Machine-learning estimates, not calculations

At the ML-predicted HSE06 hybrid DFT level, Be_Hf–La_Hf in monoclinic hafnium oxide (remark: shallow levels aren't counted) shows a (1-/0) CTL above the VBM of 1.05 eV.